Rough figures, taken from calculations and perturbed at random

Task: estimate the approximate HSE06 result for the Ti_Hf-N_i pair in monoclinic HfO2 (remark: Ti_Hf–N_i(+5) may not be converged; Ti_Hf–N_i can rearrange into a lower defect).
Answer: +5/+3 level, VBM-referenced 0.45 eV

Q: What does approximate HSE06 give for W at an In site beside substitutional Ge on the In sublattice in c-In2O3?
A: The +4/+2 level relative to the VBM is 2.83 eV.